Estimates for ideal, clean interfaces

surrogate r²SCAN+rVV10 gives P4/mmm MnGa(001) on Fd-3m LaPt2(111) a work of separation W_sep of 2.85 J/m^2.

surrogate r²SCAN+rVV10 gives P63/mmc CrSb(10-10) on P63/mmc Ru(10-10) a work of separation W_sep of 3.66 J/m^2.

surrogate r²SCAN+rVV10 gives Pt2B (0001) (P63/mmc)/HfO2 (110) (Pca21) (remark: this method failed a lab check: work of separation) a work of separation W_sep of 1.59 J/m^2.

surrogate r²SCAN+rVV10 predicts that C2/m Ni3Sn4(100) on R-3m PtCoO2(01-12) has a work of separation W_sep of 2.12 J/m^2.

surrogate r²SCAN+rVV10 predicts that KErTe2 (10-14) (R-3m)/BeO (11-20) (P63mc) has a work of separation W_sep of 0.47 J/m^2.